{"compound": "Ge8 S1 Se7", "space_group": "No. 2", "system": "vanadium on the Ge site", "method": "ML-hybrid DFT (HSE06)", "remark": "further charges may be stable", "(1+/0) defect level above the top of the valence band [eV]": 0.15}
{"compound": "As2 P9", "space_group": "No. 15", "system": "S_P center", "method": "ML-r2SCAN with HSE06 band edges", "remark": "further charges may be stable", "(1+/0) defect level above the top of the valence band [eV]": 1.12}
{"compound": "Gd1 Nb1 O4", "space_group": "No. 141", "system": "Oᵢ center", "method": "ML-hybrid DFT (HSE06)", "remark": "further charges may be stable", "(1+/0) defect level above the top of the valence band [eV]": 0.86}
{"compound": "MgMoO4·H2O", "space_group": "P-1", "system": "interstitial Mg", "method": "ML-DD-RSH-CAM", "remark": "further charges may be stable", "(1+/0) defect level above the top of the valence band [eV]": 6.38}
{"compound": "Cu1 O2 Rh1", "space_group": "No. 166", "system": "Mg_Cu center", "method": "ML-r2SCAN with HSE06 band edges", "remark": "further charges may be stable", "(1+/0) defect level above the top of the valence band [eV]": 2.12}
{"compound": "In7AlAs8", "space_group": "P-42m", "system": "In vacancy", "method": "ML-hybrid DFT (HSE06)", "remark": "further charges may be stable", "(1+/0) defect level above the top of the valence band [eV]": 0.63}
{"compound": "Cu1 O7 P2 Ra1", "space_group": "No. 2", "system": "Nb_P center", "method": "ML-DD-RSH-CAM", "remark": "further charges may be stable", "(1+/0) defect level above the top of the valence band [eV]": 3.39}
{"compound": "Ca6 Nb4 O18 Sn1", "space_group": "No. 166", "system": "V_O center", "method": "ML-DD-RSH-CAM", "remark": "further charges may be stable", "(1+/0) defect level above the top of the valence band [eV]": 4.97}